Surrogate-model predictions

## silicon (Si), Pd-Cu pair (Pd_Si–Cu_i)
surrogate DFT-HSE06 results
binding energy (positive if they attract) (between neutral defects): 1.05 eV

## rhombohedral perovskite LAO, S-Si pair (S_O–Si_Al)
estimated DFT-HSE06 results
binding energy (positive if they attract) (between neutral defects): 0.17 eV

## baddeleyite-type hafnia, Hf-site vacancy adjacent to a vanadium interstitial
ML-estimated DFT-HSE06 results
binding energy (positive if they attract) (v_Hf(-1) + vanadium_i(+3) → v_Hf–vanadium_i(+2)): 3.62 eV

## wurtzite GaN [P63mc], F on N's site next to interstitial N
estimated DFT-HSE06 results
binding energy (positive if they attract) (F_N(+2) + N_i(-1) → F_N–N_i(+1)): 3.03 eV

## corundum (aluminum oxide), Cl-O pair (Cl_i–O_i)
estimated DFT-HSE06 results
binding energy (positive if they attract) (Cl_i(0) + O_i(-2) → Cl_i–O_i(-2)): 0.85 eV

## α-quartz SiO2 [P3221], Ga on Si's site next to Li on Si's site
ML-estimated DFT-HSE06 results
binding energy (positive if they attract) (Ga_Si(-1) + Li_Si(-1) → Ga_Si–Li_Si(-2)): 0.1 eV

## hexagonal germania, Nb-vacancy pair (Nb_Ge–V_Ge)
estimated DFT-HSE06 results
binding energy (positive if they attract) (between neutral defects): 3.95 eV

## β-gallium(III) oxide, Fe-Fe pair (Fe_Ga–Fe_Ga)
ML-estimated DFT-HSE06 results
binding energy (positive if they attract) (Fermi level at the host's own trapped hole's level): -0.28 eV